Approximate values from a learned model for possibly hypothetical materials (not first-principles results):

| Compound | Symmetry | Functional | Plasma frequency [eV] |
|---|---|---|---|
| Ca2Ni2In intermetallic | C2/c | ML-DFT (r2SCAN) | 2.8 |